Estimated by a model fitted to DFT

- Hf0.5Zr0.5O2 in hafnia's polar orthorhombic form, with Hf and Zr in alternate (001) planes, Zn occupying one Hf site and the P_O substitutional defect on neighbouring sites: estimated HSE06 (remark: shallow levels aren't counted) ε(+6/+5) − E_V 0.35 eV
- monoclinic ZrO2, Se_O-O_i pair: ML-HSE06 (remark: shallow levels aren't counted) E(0/-2) − E_VBM 2.79 eV
- In0.5Ga0.5As, with In and Ga in alternate (001) planes (the real alloy is mostly random), 1NN complex of Be on the Ga sublattice with the F_i defect: surrogate HSE06 (remark: shallow levels aren't counted) thermodynamic charge transition level (0/-1) from the valence band 0.59 eV
- zinc-blende GaAs, Br_As-In_Ga pair: estimated HSE06 (remark: shallow levels aren't counted) +2/0 level relative to the VBM 0.97 eV
- wurtzite GaN, complex of a single Ti atom replacing Ga and one Fe atom in place of a host Ga atom at nearest-neighbour separation: surrogate HSE06 (remark: shallow levels aren't counted) ε(+1/0) above the valence band maximum 2.11 eV
- anatase TiO2, molybdenum atom occupying a titanium site next to selenium in place of one oxygen atom: ML-HSE06 (remark: shallow levels aren't counted) +2/+1 charge-state transition energy above the VBM 2.92 eV
- HfO2 (space group Pca21), B_Hf-O_i complex: surrogate HSE06 (remark: shallow levels aren't counted) transition level above valence band (-3/-5) 5.69 eV
- InGaZnO4 (space group P2/m), La_In-Mn_i pair, an ordered alloy: estimated HSE06 (remark: shallow levels aren't counted) position of the +2/+1 level above the VBM 2.16 eV
- diamond cubic silicon (space group Fd-3m), substitutional silver adjacent to vanadium at an interstitial site: surrogate HSE06 hybrid DFT (remark: shallow levels aren't counted) transition level above valence band (0/-1) 0.92 eV
- monoclinic Ga2O3, Mo substituting for Ga immediately neighbouring one Li atom in place of a host Ga atom: estimated HSE06 (remark: shallow levels aren't counted) transition level above valence band (+1/0) 1.95 eV
- hexagonal La2O3, vacancy left by a missing La atom directly beside the Sc_La substitutional defect: estimated HSE06 (remark: shallow levels aren't counted) transition level above valence band (0/-1) 1 eV
- diamond-cubic Ge (space group Fd-3m), Pd_Ge-Mn_i pair: ML-HSE06 (remark: shallow levels aren't counted) +1/0 ionization level above the VBM 0.21 eV
- 4H-SiC (space group P63mc), B replacing a C atom paired with a Fe atom at an interstitial site: surrogate HSE06 (remark: shallow levels aren't counted) position of the 0/-1 level above the VBM 2.88 eV
- zircon (ZrSiO4), nitrogen substituting for oxygen next to nitrogen in place of one oxygen atom: surrogate HSE06 (remark: shallow levels aren't counted) transition level above valence band (+1/0) 2.62 eV
- α-quartz SiO2, complex of Ag on the Si site and Al on the Si site: estimated HSE06 (remark: shallow levels aren't counted) transition level above valence band (-2/-3) 4.31 eV
- C (space group Fd-3m), P atom occupying a C site beside an Ag_C substitution: ML-estimated HSE06 (remark: shallow levels aren't counted) -1/-2 charge-state transition energy above the VBM 3.75 eV
- rhombohedral LaAlO3 (space group R-3c), In on La's site next to Ti on La's site: estimated HSE06 (remark: shallow levels aren't counted) ε(0/-1) − E_V 4.53 eV
- bulk 2H-MoS2, Re_Mo-Y_Mo pair: ML-estimated HSE06 (remark: shallow levels aren't counted) thermodynamic charge transition level (0/-1) from the valence band 0.23 eV
- bixbyite In2O3, Hf occupying one In site as a nearest neighbour of Fe substituting for In: estimated HSE06 (remark: shallow levels aren't counted) position of the +1/0 level above the VBM 2.04 eV
- MgO (space group Fm-3m), substitutional P on the O site and Na on the Mg sublattice side by side: ML-predicted HSE06 (remark: shallow levels aren't counted) ε(+5/+4) − E_V 0.05 eV
- α-Al2O3, P occupying one O site immediately neighbouring the Mn_i defect: ML-predicted HSE06 (remark: shallow levels aren't counted) transition level for +4/+3 relative to the VBM 1.28 eV
- h-BN (space group P63/mmc), complex of La substituting for B and an extra, interstitial Cl atom: estimated HSE06 (remark: shallow levels aren't counted) energy of the +3/+2 transition above the valence band top 0.01 eV
- fluorite CaF2, nearest-neighbor pair of phosphorus replacing a calcium atom and a Ga_Ca substitution: ML-estimated HSE06 (remark: shallow levels aren't counted) +4/+2 level, VBM-referenced 2.98 eV
- wurtzite ZnO, complex of an interstitial Zn atom and one Cl atom in place of a host O atom at nearest-neighbour separation: estimated HSE06 (remark: shallow levels aren't counted) +3/+1 charge-state transition energy above the VBM 2.31 eV
- HfSiO4 (space group I41/amd), F on the O site paired with W substituting for Hf: estimated HSE06 (remark: shallow levels aren't counted) (-2/-3) level measured from the valence band maximum 6.29 eV
- wurtzite AlN, vacancy left by a missing N atom as a nearest neighbour of Sn substituting for Al: ML-predicted HSE06 (remark: shallow levels aren't counted) ε(-1/-2) above the valence band maximum 4.76 eV
- β-Si3N4, one Sn atom in place of a host Si atom with Al substituting for Si as its nearest neighbour: ML-HSE06 (remark: shallow levels aren't counted) transition level above valence band (0/-1) 0.68 eV
- zinc-blende InP, F interstitial paired with the As-on-In substitution at nearest-neighbour distance: ML-estimated HSE06 (remark: shallow levels aren't counted) transition level for 0/-1 relative to the VBM 1.09 eV
- rutile GeO2, complex of calcium substituting for germanium and a vacancy on the germanium site: ML-predicted HSE06 (remark: shallow levels aren't counted) transition level for +1/0 relative to the VBM 0.42 eV
- zinc-blende SiGe, substitutional Sb on the Si sublattice next to interstitial Na, an ordered alloy: ML-estimated HSE06 (remark: shallow levels aren't counted) ε(+2/0) referenced to the valence band edge 0.91 eV